Values estimated by a neural network for real and hypothetical materials (not calculations)

ML-DFT (r2SCAN) gives UCo₂Ni₃Ge₂ (P4/mmm) a free-carrier plasma frequency of 2.73 eV.